crystal; symmetry; method; m_e* [m₀]
Ba1 Li1 Lu1 S3; C2/m, #12; ML-r2SCAN; 0.4
As2 C1 O5; P1, #1; ML-r2SCAN; 2.2
Ca3 Mg3 O14 P2 U1; R-3, #148; ML-r2SCAN; 35
CsKSiSeS2; C2/m; ML-r2SCAN+rVV10; 1.2
Ge1 Na2 S4 Zn1; I-4, #82; ML-r2SCAN+rVV10; 0.5
Al4 C6 Ge3 N16; P213, #198; ML-r2SCAN+rVV10; 1.7
Cu1 N1 Na1; P21/c, #14; ML-r2SCAN; 0.6
Cu1 O12 Sc7; R-3, #148; ML-r2SCAN; 18
Ga1 In2 N3; Cmc21, #36; ML-r2SCAN, without spin-orbit coupling, over all directions; 0.10
La3Fe3B4N10; P21/c; ML-r2SCAN, over all directions; 7
F2 O7 Si2 Sr4; P21/c, #14; ML-r2SCAN; 0.5
Cl7 Hf1 Hg3 La1 S3; P21/c, #14; ML-r2SCAN+rVV10; 1.3